Provenance: each value below was estimated by a machine-learned model emulating the named method, and none was calculated or measured. Some random noise has been added.

Estimated HSE06 predicts the pair binding strength (energy by which the neutral pair lies below its separate neutral constituents) for Se at a site normally held by Sb immediately neighbouring the S_Sb substitutional defect in GaSb to be 0.7 eV.
For substitutional Sb on the O site next to Bi substituting for O in orthorhombic Si2N2O, the neutral binding energy (referenced to the two isolated neutral defects, positive if pairing is favoured) expected from estimated HSE06 is 0.27 eV.
The pair binding strength (energy by which the neutral pair lies below its separate neutral constituents) that estimated HSE06 assigns to Ag at a site normally held by Ga and an extra C atom between lattice sites side by side in zinc-blende GaP is about 1.5 eV.
Evaluating the defect-defect binding energy for the Si vacancy immediately neighbouring Ta at a site normally held by Si in Si2N2O (remark: all defects neutral) with estimated HSE06 gives 5.5 eV.
This section concerns the 1NN complex of the Hf_i defect with one Cd atom in place of a host B atom in cubic BN (remark: all defects neutral), whose pair binding energy in estimated HSE06 is about 4.3 eV.
For the binding energy (drop in energy from two distant neutral defects to one neutral pair) for substitutional Hf on the Zn site and interstitial Ti in adjacent positions in the wurtzite ZnO lattice, the estimated HSE06 value is about -0.74 eV.
Within the estimated HSE06 approximation, the pair binding energy for a single Cl atom replacing O adjacent to Ag at an interstitial site in rutile TiO2 (remark: all defects neutral) takes the value 0.2 eV.
What does estimated HSE06 give for the pair binding strength (energy by which the neutral pair lies below its separate neutral constituents) of the Si-on-Ge substitution in the first coordination shell of the C_Ge substitutional defect in GeO2 (P3121)? 1.17 eV.
In the case of one Co atom in an interstitial position paired with one Cr atom in an interstitial position at nearest-neighbour distance in bulk hexagonal BN, the pairing energy (isolated neutral defects minus neutral pair, positive if bound) from estimated HSE06 is about 2.2 eV.
The estimated HSE06 result for the neutral binding energy (referenced to the two isolated neutral defects, positive if pairing is favoured) of the first-neighbour pair formed by W occupying one Zn site and a single O interstitial in zinc-blende ZnSe is 3.9 eV.
Applied to the first-neighbour pair formed by the Fe_i defect and the Cu interstitial in anatase TiO2, estimated HSE06 gives the neutral-state binding energy as 0.1 eV.
Note on Br on the N sublattice and Pd occupying one Ga site in adjacent positions in the wurtzite GaN lattice: pair dissociation energy (energy needed to split the neutral pair into isolated neutral defects) with estimated HSE06 is about 3.0 eV.
Question: For a vacancy on the In sublattice directly beside W at a site normally held by In in In0.5Ga0.5As, with In and Ga in alternate (001) planes (the real alloy is mostly random), what is the pair stabilization energy (energy saved by combining two neutral defects into a neutral complex) in estimated HSE06? Answer: 0.41 eV.
Our estimated HSE06 estimate of the complex binding energy (sum of the two neutral formation energies minus that of the neutral pair) for the Mn interstitial and the N_O substitutional defect in adjacent positions in the HfO2 (Pca21) lattice is 4.2 eV.
The value we adopt for the estimated HSE06 pair binding energy (energy of the isolated neutral defects minus that of the neutral pair) of Ru at a site normally held by Ge next to interstitial B in GeO2 (P3121) is about 4.6 eV.
Within estimated HSE06, the pair dissociation energy (energy needed to split the neutral pair into isolated neutral defects) for a single Ti adatom immediately neighbouring one Mn atom adsorbed on the sheet in monolayer WS2 comes to about 3.57 eV.
